## amorphous Fe61B27Mg5Ti7
ML-r2SCAN results
remark: a learned potential made the glass; the modulus is about 15% above a fully relaxed glass's
Young modulus: 171 GPa

## NiZn on Ge(111)
ML-r2SCAN results
interface energy E_int: 0.6 J/m2

## monoclinic Cu2CdGeTe3Se (No. 8)
ML-r²SCAN+rVV10 results
remark: without LO-TO splitting
highest optical phonon frequency at Γ: 243 1/cm

## amorphous Ga7Ge34S59
an ML model of a learned potential results
density: 3.2 g/cc

## cubic silicon carbide (No. 216), Cr substitutional on Si (CrSi)
ML-HSE06 results
remark: further charges may be stable
acceptor ionization energy (0/-): 2.1 eV

## orthorhombic Y3Ni4SnAs5 (No. 71), (100) facet
ML-r²SCAN+rVV10 results
surface energy γ: 1.1 J/m2

## monoclinic Dy2NiB8O16 (No. 15), neutral vacant B site (VB), B-rich growth conditions
ML-r2SCAN results
formation energy E_f: 9.5 eV

## cubic boron phosphide (No. 216)
ML-HSEsol results
high-frequency dielectric constant: 8